Machine-learning estimates, not calculations

Within ML-estimated DFT-HSE06, the copper–zirconium complex (Cu$_\text{Hf}$–Zr$_\text{Hf}$) in o-HfO$_{2}$ (space group Pca2$_{1}$, orthorhombic) is found to have a binding energy of the complex (isolated defects minus complex) for n-type limit, E$_{F}$ = E$_{c}$ of -0.25 eV.

Within surrogate DFT-HSE06, the sodium–silicon complex (Na$_\text{i}$–Si$_\text{i}$) in c-Si is found to have a binding energy of the complex (isolated defects minus complex) for (Na$_\text{i}$-Si$_\text{i}$) (q = 0) from Na$_\text{i}$ (q = +1) + Si$_\text{i}$ (q = -1) of 1.01 eV.

Sc on Al's site next to interstitial Ni in wurtzite AlN (space group P63mc) was studied in estimated DFT-HSE06, where its binding energy of the complex (isolated defects minus complex) for neutral defects equals 0.33 eV.

Within ML-predicted DFT-HSE06, Ga on Si's site next to interstitial K in 4H-SiC (space group P63mc) is found to have a binding energy of the complex (isolated defects minus complex) for (Ga$_\text{Si}$-K$_\text{i}$) (q = 0) from Ga$_\text{Si}$ (q = -1) + K$_\text{i}$ (q = +1) of 0.68 eV.

Within ML-estimated DFT-HSE06, the vacancy–carbon complex (Vac$_\text{Zr}$–C$_\text{i}$) in monoclinic ZrO$_{2}$ (space group P2$_{1}$/c, monoclinic) is found to have a binding energy of the complex (isolated defects minus complex) for neutral defects of 9.54 eV.

The copper–fluorine complex (Cu$_\text{i}$–F$_\text{i}$) in bixbyite In$_{2}$O$_{3}$ (space group Ia$\bar{3}$, cubic) was studied in surrogate DFT-HSE06, where its binding energy of the complex (isolated defects minus complex) for (Cu$_\text{i}$-F$_\text{i}$) (q = +2) from Cu$_\text{i}$ (q = +2) + F$_\text{i}$ (q = 0) equals 0.64 eV.

The yttrium–vacancy complex (Y$_\text{B}$–Vac$_\text{N}$) in h-BN (space group P6$_{3}$/mmc, hexagonal) was studied in surrogate DFT-HSE06, where its binding energy of the complex (isolated defects minus complex) for p-type limit, E$_{F}$ = E$_{v}$ equals 2.65 eV.

The sulfur–vacancy complex (S$_\text{N}$–Vac$_\text{Si}$) in β-Si$_{3}$N$_{4}$ (space group P6$_{3}$/m, hexagonal) was studied in ML-DFT-HSE06, where its binding energy of the complex (isolated defects minus complex) for (S$_\text{N}$-Vac$_\text{Si}$) (q = +2) from S$_\text{N}$ (q = +1) + Vac$_\text{Si}$ (q = 0) + h⁺ equals 3.64 eV.

The zinc–copper complex (Zn$_\text{Si}$–Cu$_\text{i}$) in α-quartz SiO$_{2}$ was studied in ML-estimated DFT-HSE06, where its binding energy of the complex (isolated defects minus complex) for (Zn$_\text{Si}$-Cu$_\text{i}$) (q = +1) from Zn$_\text{Si}$ (q = 0) + Cu$_\text{i}$ (q = +1) equals 3.22 eV.

S on Ge's site next to interstitial Ge in diamond-cubic Ge (space group Fd-3m) was studied in estimated DFT-HSE06, where its binding energy of the complex (isolated defects minus complex) for (S$_\text{Ge}$-Ge$_\text{i}$) (q = +2) from S$_\text{Ge}$ (q = 0) + Ge$_\text{i}$ (q = +2) equals 1.98 eV.

The fluorine–copper complex (F$_\text{N}$–Cu$_\text{i}$) in sinoite (Si$_{2}$N$_{2}$O) was studied in ML-predicted DFT-HSE06, where its binding energy of the complex (isolated defects minus complex) for (F$_\text{N}$-Cu$_\text{i}$) (q = -1) from F$_\text{N}$ (q = 0) + Cu$_\text{i}$ (q = -1) equals 2.37 eV.

The arsenic–rhenium complex (As$_\text{O}$–Re$_\text{Cu}$) in cuprite (Cu$_{2}$O) was studied in ML-estimated DFT-HSE06, where its binding energy of the complex (isolated defects minus complex) for (As$_\text{O}$-Re$_\text{Cu}$) (q = 0) from As$_\text{O}$ (q = -1) + Re$_\text{Cu}$ (q = +1) equals 1.15 eV.